Output of a DFT surrogate for real and hypothetical materials:

InGaAs (In fraction 0.6875)/SiGe (Ge fraction 0.46875) interface on a (001) GaAs substrate by ML-HSE06 + SOC (remark: this method failed a lab check) → E_c(Si₀.₅₃₁₂₅Ge₀.₄₆₈₇₅) - E_c(In₀.₆₈₇₅Ga₀.₃₁₂₅As) 0.28 eV